Estimates, from a fitted model

For each compound: ML-estimated highest optical mode frequency [cm⁻¹]; ML-estimated room-temperature thermal conductivity [W m⁻¹ K⁻¹]; ML-estimated θ_D [K]
Ge5H8N2 2217 4.94 269
BiZn4S8 406 1.28 264
Na4BeP2 709 2.86 332
HBrO 2337 1.56 167
MnFe3O5 626 6.0 493
La2SnCN2O4 1677 2.28 356
Li2CuO3 658 4.80 516
Ti3AlH15 1967 5.1 583
SrMgNi(PO4)2 1167 2.83 521
KGa(NH2)4 3320 2.33 370
AgPbBr3 146 0.235 115
Bi0.85As0.15 129 7.9 129
CsPtI2Cl3 340 0.54 111
CeGdTe 148 2.61 175
Mg2As0.5P1.5O7 1212 3.40 645
Gd2CoRhO6 625 3.41 374